Formula, Symmetry, Method, Estimated electronic band gap [eV]
Eu₂SnIrO₆, P2₁/c, ML-HSE06, 0.2
CeZr3Fe10B10, Amm2, ML-HSE06, 0.0
Ti₃NS₃, P2₁/m, ML-HSE06, 0.0
K₁₆YBi₇Br₄₀, Cm, ML-HSEsol, 3.8
ZrPa₆TePb₃Se₂₀, Fdd2, ML-HSE06+D3, 1.2
K₂HfBr₂Cl₄, C2/m, ML-HSE06, 4.8
Mn2ZnWN4, I-42m, ML-HSE06, 2.2
Sr2Bi2Se5, Pnma, ML-HSE06+D3, 1.5
GaAl₄As₅, P3m1, ML-HSE06, 2.0
Pt₄Ge₃Te, Pmm2, ML-HSE06, 0.0
MgCdZnAsP, P2₁/m, ML-HSE06, 1.0
MnNiIn₃Si, Amm2, ML-HSE06, 0.0
Ac₂CaO₄, P4₂/ncm, ML-HSE06, 4.3
Y12MoWO24, I-4m2, ML-DD-r2SCANH with spin-orbit coupling, 4.8
C₁₆H₃₂In₂N₄, P1̄, ML-HSE06, 4.3
Pb₂AmF₆, P3̄1m, ML-HSE06, 1.6